Compound, Symmetry, System, Functional, Remark, Result
BaLaAgO3(130) slab, Cmcm, from the bulk band edges, ML-r2SCAN, -, ionisation energy 4.00 eV
amorphous Si63Mg17Sc13Al7 oxynitride with 23% N, -, -, ML-HSE06, a learned potential made the glass, estimated bandgap with tail states 4.46 eV
Zr2B2C(01-15) slab, R-3m, -, ML-r2SCAN, -, vacuum work function 3.91 eV
Si3Au2C28Se, Cmcm, (001) surface, ML-r²SCAN+rVV10, -, vacuum work function 4.69 eV
CuAlTeSe(221) slab, Cc, -, ML-r2SCAN, -, E_surf 0.43 J/m²
PrAl3Br12, P3121, -, ML-HSE06, 4f levels left out, estimated E_gap 4.70 eV
BaGeF6(10-10) [R-3m]/C(110) [Fd-3m] junction, -, -, ML-r²SCAN+rVV10, this method failed a lab check, ideal work of separation 0.30 J/m²
ScNbS3, Pnma, -, ML-HSE06, -, estimated E_gap 0.60 eV
amorphous Zn71Hf16Ca13 oxide, -, -, ML-r²SCAN+rVV10, a learned potential made the glass, E 94 GPa
Zr2Ag in contact with β-Ga2O3(100), -, -, ML-r²SCAN with HSE06 band edges, this method failed a lab check, n-type Schottky barrier height 0.06 eV
Be in contact with GaAs(100), -, -, ML-r2SCAN, -, interfacial energy 1.67 J/m²
ErPd5As, P4/mmm, -, ML-r2SCAN, -, shear modulus of elasticity 52 GPa